Rough figures, taken from calculations and perturbed at random.

Modelling a Σ9(221) grain boundary in Ir with H in hole 1 and H in hole 2 and H in hole 3 with approximate r²SCAN (VASP, on a learned potential's structure, coarse mesh), one finds that the segregation energy per defect is about -0.48 eV.
Method: approximate r²SCAN (Ansatz, on a learned potential's structure, coarse mesh); property: segregation energy per defect; structure: a Σ5(310) Cu GB with S_i at site 1; value: about -0.7 eV.
For reference, the approximate r²SCAN+rVV10 with HSE06 band edges electron barrier for ML h-BN in contact with Pd (100) is about 3.0 eV.
What does approximate r2SCAN meta-GGA give for the segregation energy (from the interior of Si0.5Ge0.5) of interstitial bromine at the interface of Si$_{0.5}$Ge$_{0.5}$ grown on (110)-oriented silicon (1.19·10¹⁴ at./cm²) (remark: another sort of site lies lower; the alloy is an ordered stand-in)? 0.00 eV.
Applied to P6$_3$/mmc MoSe$_2$ (0001)/R-3m La$_2$GeI$_2$ (0001), approximate r²SCAN+rVV10 gives the work of separation as about 0.16 J/m².
Our approximate r2SCAN meta-GGA estimate of the migration barrier (in all three dimensions) for diffusion of Ta-site Si via Ta vacancies in Ta (Im-3m, no. 229, bcc) is about 0.52 eV.
Density functional theory with approximate r2SCAN meta-GGA puts the migration barrier (within the (0 0 1) plane) for Mg$_{i}$ diffusion in SiC (P6$_3$mc, no. 186, 4H, doubly positive) at 1.91 eV.
Note on a vacancy of Ga next to interstitial H in beta-Ga2O3 (C2/m) (remark: v_Ga–H_i can rearrange into a lower defect; v_Ga can rearrange into a lower defect): binding energy (positive if they attract) (v_Ga(-3) + H_i(+1) → v_Ga–H_i(-2)) with approximate HSE06 hybrid DFT is about 2.7 eV.
The approximate r2SCAN meta-GGA result for the energy relative to the main interface site (in place of Si, in the second atomic layer of Si) of Sn replacing Ge or Si at the interface between Si$_{0.75}$Ge$_{0.25}$ and the Si(001) substrate (1.69·10¹⁴ at./cm²) (remark: the alloy is an ordered stand-in) is about -0.03 eV.
The approximate dielectric-dependent hybrid + SOC data give the hole barrier from the first layer into the second for the KNb$_{0.25}$Sb$_{0.75}$O$_3$/LaGaO$_3$ interface, strained to SrTiO$_3$ (001) as about -0.9 eV.
The approximate r²SCAN+rVV10 with HSE06 band edges functional places the valence offset (film less substrate) for I-42d AgGaSe$_2$ (101) on top of I4/m Ga$_2$Te$_5$ (100) at 0.54 eV.
If approximate r2SCAN meta-GGA is used for Ca-doped Ni at 550 K, the resulting free energy of segregation to grain boundaries is about -1.5 eV.
Going by approximate r2SCAN meta-GGA, the energy relative to the main interface site (in place of In, in the seventh atomic layer of InP) for cadmium substituted for gallium or indium at the interface between In$_{0.5}$Ga$_{0.5}$As and the InP(001) substrate (1.43·10¹⁴ at./cm²) should be 0.20 eV.
Entry for Ag migration by the vacancy mechanism in Nb (Im-3m, bcc, on Nb's site, paired with a vacancy of Nb): approximate r2SCAN meta-GGA top of the highest hop in which the guest moves = about 0.42 eV.
The approximate r²SCAN (Ansatz, on VASP's structure) prediction for the segregation energy from the bulk of As substituting for Si in the film (site 23, 7 Ti and 2 Si neighbors) of the amorphous Ti$_{0.50}$Si$_{0.50}$/Si contact (wide sample 7) is about -0.3 eV.
In this work, the shift of the electron barrier for As for Si in plane 1 (site 1, with 2 Ge and 2 Si as neighbours) at a contact of amorphous Ti0.50(Si,Ge)0.50 on Si0.5Ge0.5, sample 12 at the approximate HSE06 + SOC level is about -0.36 eV.
Method: approximate r2SCAN meta-GGA; property: segregation energy (from the interior of Si); structure: the Si/Si$_{0.75}$Ge$_{0.25}$(001) heterostructure with Sb replacing an interfacial Ge or Si atom (1.66·10¹⁴ at./cm²) (remark: the alloy is an ordered stand-in); value: -0.01 eV.
